Estimated by a model fitted to DFT

{"compound": "cubic CdS(110)/tetragonal MgSiAs2(101) stack", "method": "surrogate r2SCAN+rVV10", "work of separation [J/m²]": 0.97}
{"compound": "Mg(0001)–TaN(001) (rock salt type) interface", "method": "surrogate r2SCAN+rVV10", "remark": "this method has passed no lab check, and failed one on pairs that react", "work of separation [J/m²]": 1.39}
{"compound": "hexagonal Zn(0001)/cubic Ca(110) stack", "method": "surrogate r2SCAN+rVV10", "work of separation [J/m²]": 1.58}
{"compound": "P-62m Pt2Ge(11-21) on I4/mmm Gd2BiO2(101)", "method": "surrogate r2SCAN+rVV10", "work of separation [J/m²]": 1.65}
{"compound": "tetragonal MgAs4(100)/tetragonal K2HgO2(001) stack", "method": "surrogate r2SCAN+rVV10", "work of separation [J/m²]": 0.49}
{"compound": "Pb(001)–rock salt-structured BaO(110) interface", "method": "surrogate r2SCAN+rVV10", "remark": "this method failed a lab check: a work of adhesion's change between two substrates", "work of separation [J/m²]": 0.76}
{"compound": "Pm-3m HfIr3(100) on P4/mmm NbRu(110)", "method": "surrogate r2SCAN+rVV10", "work of separation [J/m²]": 6.73}
{"compound": "Ir(111) on ZrO2(100) (polar orthorhombic hafnia structure)", "method": "surrogate r2SCAN+rVV10", "remark": "this method failed a lab check: a work of adhesion's change between two substrates", "work of separation [J/m²]": 1.42}
{"compound": "trigonal SiO2(10-10)/α-SeO2(100) stack", "method": "surrogate r2SCAN+rVV10", "work of separation [J/m²]": 1.79}
{"compound": "Pa-3 PdAs2(111) on I4/mmm Th2N2Te(102)", "method": "surrogate r2SCAN+rVV10", "remark": "this method failed a lab check: work of separation", "work of separation [J/m²]": 1.26}
{"compound": "Pnma Sb2S3(101) on Pnnm PtO2(100)", "method": "surrogate r2SCAN+rVV10", "work of separation [J/m²]": 1.22}
{"compound": "R-3m Tl2O(0001) on P42/nmc HfO2(001)", "method": "surrogate r2SCAN+rVV10", "work of separation [J/m²]": 0.4}